Machine-learning estimates, not calculations

At the estimated HSE06 level, a nearest-neighbor pair of Mg on the Zr site and Ga at an O site in baddeleyite (ZrO2) (remark: shallow levels aren't counted) shows an energy of the -1/-2 transition above the valence band top of 3.67 eV.
At the estimated HSE06 level, N at an interstitial site next to interstitial Cl in α-Al2O3 (remark: shallow levels aren't counted) shows a transition level above valence band (+1/0) of 2.93 eV.
At the estimated HSE06 level, the first-neighbour pair formed by Li on the W sublattice and substitutional Li on the W site in bulk 2H-WSe2 (remark: shallow levels aren't counted) shows a thermodynamic charge transition level (0/-1) from the valence band of 0.44 eV.
At the ML-estimated HSE06 level, the In_Al-Re_Al pair in wurtzite AlN (remark: shallow levels aren't counted) shows a +3/+2 level relative to the VBM of 0.55 eV.
According to estimated HSE06, an empty Mo lattice site immediately neighbouring a single Nb atom replacing Mo in 2H-MoS2 (remark: shallow levels aren't counted) has a (-1/-2) level measured from the valence band maximum of 0.65 eV.
At the surrogate HSE06 level, Br on Si's site next to Ga on Si's site in 4H-SiC (remark: shallow levels aren't counted) shows a E(+2/+1) − E_VBM of 1.2 eV.
According to estimated HSE06, the Li interstitial adjacent to interstitial Li in zinc-blende GaAs (remark: shallow levels aren't counted) has a ε(+2/0) referenced to the valence band edge of 1.26 eV.
At the surrogate HSE06 level, Pd on Si's site next to interstitial Li in diamond cubic Si (space group Fd-3m) (remark: shallow levels aren't counted) shows a ε(0/-1) − E_V of 0.92 eV.
According to ML-HSE06, B on Si's site next to Mg on Ge's site in zinc-blende SiGe (space group F-43m) (an ordered alloy) (remark: shallow levels aren't counted) has a 0/-1 level relative to the VBM of 0.17 eV.
According to estimated HSE06, P in place of one O atom paired with Sn substituting for In in cubic In2O3 (remark: shallow levels aren't counted) has a transition level above valence band (+6/+4) of 1.16 eV.
According to estimated HSE06, a N atom at an interstitial site beside a B_Y substitution in cubic Y2O3 (remark: shallow levels aren't counted) has a transition level for +4/+3 relative to the VBM of 0.04 eV.
At the surrogate HSE06 level, the nearest-neighbour configuration of one B atom in place of a host Si atom and Ga on the O sublattice in α-quartz SiO2 (remark: shallow levels aren't counted) shows a transition level above valence band (+1/0) of 3.42 eV.
According to ML-HSE06, a nearest-neighbor pair of a titanium interstitial and manganese substituting for titanium in rutile TiO2 (remark: shallow levels aren't counted) has a ε(+6/+5) referenced to the valence band edge of 0.05 eV.
At the estimated HSE06 level, the K_La-Cu_i pair in hexagonal La2O3 (remark: shallow levels aren't counted) shows a E(0/-1) − E_VBM of 2.34 eV.
At the surrogate HSE06 level, Ge substituting for Si next to P on the Si sublattice in β-Si3N4 (remark: shallow levels aren't counted) shows a transition level above valence band (-3/-5) of 5.65 eV.
At the surrogate HSE06 level, the Sb_Ge-Li_i pair in diamond-cubic Ge (space group Fd-3m) (remark: shallow levels aren't counted) shows a transition level above valence band (+2/0) of 0.64 eV.
According to ML-predicted HSE06, a complex of Ti at a Hf site and a Ni_i interstitial in monoclinic HfO2 (remark: shallow levels aren't counted) has a (-1/-2) level measured from the valence band maximum of 5.18 eV.
According to ML-predicted HSE06, the first-neighbour pair formed by one Mn atom in an interstitial position and the Cu interstitial in cubic BN (remark: shallow levels aren't counted) has a +2/+1 ionization level above the VBM of 3.21 eV.
According to ML-predicted HSE06, one C atom in an interstitial position adjacent to P on the Ga sublattice in wurtzite GaN (remark: shallow levels aren't counted) has a transition level above valence band (+3/+2) of 0.4 eV.
According to estimated HSE06, Se on O's site next to interstitial F in wurtzite ZnO (remark: shallow levels aren't counted) has a +3/+2 level relative to the VBM of 0.26 eV.
According to estimated HSE06, a nearest-neighbor pair of a Li_i interstitial and a V_Ga vacancy in β-Ga2O3 (remark: shallow levels aren't counted) has a -1/-2 level, VBM-referenced of 1.71 eV.
At the ML-estimated HSE06 level, F on the O site beside As substituting for Si in hafnon, HfSiO4 (remark: shallow levels aren't counted) shows a position of the +2/0 level above the VBM of 3.44 eV.
At the estimated HSE06 level, Te on O's site next to interstitial Mn in rutile GeO2 (space group P42/mnm) (remark: shallow levels aren't counted) shows a +1/0 level relative to the VBM of 3.29 eV.
At the ML-predicted HSE06 level, the Mo_Sn-N_O pair in rutile SnO2 (remark: shallow levels aren't counted) shows a E(+2/+1) − E_VBM of 0.94 eV.